{"compound": "a-Ge21Sb15Te64", "method": "ML-r²SCAN+D3", "remark": "a learned potential made the glass", "formation energy [eV/atom]": 0.04}
{"compound": "Os (10-10)/monolayer GaS contact", "method": "ML-r²SCAN+rVV10 with HSE06 band edges", "remark": "this method failed a lab check", "electron barrier [eV]": 0.90}
{"compound": "ZnMgTe2", "space_group": "No. 26", "method": "ML-r²SCAN+rVV10", "hole mass [m_e]": 0.80}
{"compound": "Bi3Mg2Ba2(31-1) slab", "space_group": "No. 12", "system": "from the bulk band edges", "method": "ML-r2SCAN", "ionization energy [eV]": 3.50}
{"compound": "a-In7Te29Se64", "method": "ML-r2SCAN", "remark": "a learned potential made the glass", "static dielectric constant": 20.2}
{"compound": "Rb2SiP2", "space_group": "Ibam", "method": "ML-r2SCAN", "shear modulus [GPa]": 10.8}
{"compound": "crystalline TaTiC2/a-HfSiO4, with 4.5 O/nm² at the interface", "method": "ML-r2SCAN", "remark": "a learned potential made the glass; this method failed a lab check", "effective work function [eV]": 4.05}
{"compound": "CaSiP2", "space_group": "No. 15", "method": "ML-r²SCAN+rVV10", "electron effective mass [electron masses]": 0.44}